Estimates, from a fitted model

# ML-estimated band gap energy [electronvolts]; ML-estimated static dielectric constant; ML-estimated room-temperature thermal conductivity [W/(m K)]
LiAlP₂O₇ 8.44, 7.5, 3.83
SiRuO 1.38, 22.3, 13.7
Cu₂ZnSnS₀.₅Se₃.₅ 1.08, 12.7, 2.33
LiZn₂BBr₂O₃ 6.00, 5.1, 2.34
K₁.₆Na₀.₄PAg₂S₄ (#132) 2.88, 9.7, 0.51
AgBi₃(ClO₂)₂ 2.50, 29.2, 0.77
Lu(AgSe)3 1.02, 15.9, 0.426
Rb₂Sb₈Se₃ 1.15, 23.3, 0.84
Cu3W2O9 2.37, 12.3, 3.10
Na₂SnS₃ (#15) 2.75, 9.6, 1.42
RbTbCdTe₃ 1.76, 12.4, 0.76
ScNbN2O 1.86, 43.3, 5.4
Al0.96In0.04N 5.54, 9.4, 35.0
Sr₄Bi₁.₈₈Sb₀.₁₂O 0.94, 23.5, 0.91
Cs₃Nb₂Te₁₁As 0.73, 14.0, 0.53
Cd₀.₉₀₈Ge₀.₀₉₂Te 1.39, 11.6, 1.71
Ba6BiB3S11.96O0.04 (P21/c) 2.51, 13.6, 0.69
InN0.6O0.4 1.29, 15.6, 15.0
CeSeF 2.07, 14.8, 2.47
Cu₂.₁Zn₁.₀₂Si₀.₂Ge₀.₇₇Pb₀.₃₂Se₃.₆₈ 1.44, 13.6, 1.05
RuS1.92Se0.04 1.37, 16.9, 16.7
Zr₀.₄Ir₀.₆S₁.₉₆ 1.43, 14.0, 16.7
TlBiZrS₄ 1.17, 57, 0.82
Cr₀.₁In₀.₉SiTe 0.91, 16.7, 2.34
Rb₀.₀₁Tl₀.₉₉ScS₂ 1.50, 29.7, 1.45
CeYSe3 1.17, 19.9, 1.01
BiI0.15Br0.85 0.27, 26.0, 0.55
KCu₀.₀₄Ag₁.₉₆PS₄ 2.91, 9.3, 0.483
EuBe₂Bi₂ 0.38, 16.4, 6.1
Dy₂Ti₀.₃Zr₁.₇O₅S₂ 2.39, 23.8, 2.17
CoSe₂Ag 0.42, 15.2, 4.44
BaGa₂TiS₆ 2.06, 20.1, 0.81